Approximate values from a learned model

[ML-HSE06+SOC] junction between InP and AlSb0.9375As0.0625, pseudomorphic on GaAs(001): predicted bandgap of InP = 1.41 eV
[ML-HSE06+SOC] junction between In0.8125Ga0.1875As0.6875P0.3125 and ZnTe, pseudomorphic on ZnTe(001): predicted bandgap of In0.8125Ga0.1875As0.6875P0.3125 = 0.479 eV
[ML-HSE06+SOC] In0.3125Ga0.6875Sb/In0.3125Al0.6875Sb on In0.375Al0.625As(001): predicted bandgap of In0.3125Ga0.6875Sb = 0.360 eV
[ML-HSE06+SOC] junction between ZnTe0.125S0.875 and ZnSe0.5625S0.4375, pseudomorphic on GaAs(001): predicted bandgap of ZnS0.875Te0.125 = 2.34 eV
[ML-HSE06+SOC] junction between In0.375Ga0.625As0.9375Sb0.0625 and Al0.9375In0.0625As, pseudomorphic on InP(001): predicted bandgap of In0.375Ga0.625As0.9375Sb0.0625 = 0.529 eV
[ML-HSE06+SOC] junction between Ge0.5Si0.5 and Si0.375Ge0.5Sn0.125, pseudomorphic on Si0.5Ge0.5(001): predicted bandgap of Si0.5Ge0.5 = 0.95 eV
[ML-HSE06+SOC] Al0.3125Ga0.6875As0.5625P0.4375/InP on GaAs(001): predicted bandgap of Al0.3125Ga0.6875As0.5625P0.4375 = 1.86 eV
[ML-HSE06+SOC] junction between Ge0.96875Si0.03125 and AlP0.125As0.875, pseudomorphic on GaAs(001): predicted bandgap of Si0.03125Ge0.96875 = 0.75 eV
[ML-HSE06+SOC] junction between Mg0.0625Zn0.9375S and GaP0.875As0.125, pseudomorphic on GaAs(001): predicted bandgap of Zn0.9375Mg0.0625S = 2.71 eV
[ML-HSE06+SOC] junction between Ga0.75In0.25P and AlP0.25As0.75, pseudomorphic on Si0.25Ge0.75(001): predicted bandgap of In0.25Ga0.75P = 1.92 eV
[ML-HSE06+SOC] junction between MgSe0.625S0.375 and Si0.5Ge0.4375Sn0.0625, pseudomorphic on Ge(001): predicted bandgap of MgS0.375Se0.625 = 3.62 eV
[ML-HSE06+SOC] junction between Mg0.4375Hg0.5625Te and Cd0.3125Hg0.6875Te, pseudomorphic on MgTe(001): predicted bandgap of Hg0.5625Mg0.4375Te = 0.97 eV
[ML-HSE06+SOC] junction between AlP0.9375As0.0625 and AlAs, pseudomorphic on GaAs0.125P0.875(001): predicted bandgap of AlAs0.0625P0.9375 = 2.19 eV
[ML-HSE06+SOC] junction between In0.3125Ga0.6875As0.5625Sb0.4375 and Al0.1875In0.8125P, pseudomorphic on In0.25Al0.75As(001): predicted bandgap of In0.3125Ga0.6875As0.5625Sb0.4375 = 0.496 eV
[ML-HSE06+SOC] junction between AlSb0.5625As0.4375 and Al0.375In0.625As, pseudomorphic on InAs(001): predicted bandgap of AlAs0.4375Sb0.5625 = 1.36 eV
[ML-HSE06+SOC] junction between Ga0.8125In0.1875P and In0.5625Ga0.4375As0.8125P0.1875, pseudomorphic on GaAs(001): predicted bandgap of In0.1875Ga0.8125P = 1.87 eV
[ML-HSE06+SOC] junction between In0.125Ga0.875As0.125Sb0.875 and Ga0.6875Al0.3125Sb, pseudomorphic on GaSb(001): predicted bandgap of In0.125Ga0.875As0.125Sb0.875 = 0.378 eV
[ML-HSE06+SOC] junction between Cd0.3125Zn0.6875Se and Zn0.5625Mg0.4375S0.3125Se0.5Te0.1875, pseudomorphic on InP(001): predicted bandgap of Zn0.6875Cd0.3125Se = 1.82 eV
[ML-HSE06+SOC] In0.125Ga0.875As0.125Sb0.875/In0.9375Al0.0625As on GaSb(001): predicted bandgap of In0.125Ga0.875As0.125Sb0.875 = 0.375 eV
[ML-HSE06+SOC] AlP/ZnS0.5Se0.125Te0.375 on GaAs0.5625P0.4375(001): predicted bandgap of AlP = 2.08 eV
[ML-HSE06+SOC] Al0.875Ga0.125As/GaAs0.6875Sb0.3125 on GaSb(001): predicted bandgap of Al0.875Ga0.125As = 0.97 eV
[ML-HSE06+SOC] junction between AlSb0.5625As0.4375 and In0.375Al0.625As0.8125P0.1875, pseudomorphic on InP(001): predicted bandgap of AlAs0.4375Sb0.5625 = 1.48 eV
[ML-HSE06+SOC] junction between In0.9375Ga0.0625As0.75Sb0.25 and Al0.375In0.625As, pseudomorphic on In0.625Al0.375As(001): predicted bandgap of In0.9375Ga0.0625As0.75Sb0.25 = 0.134 eV
[ML-HSE06+SOC] junction between Zn0.625Mg0.375O and Ga0.875In0.125N, pseudomorphic on GaN(0001): predicted bandgap of Mg0.375Zn0.625O = 3.37 eV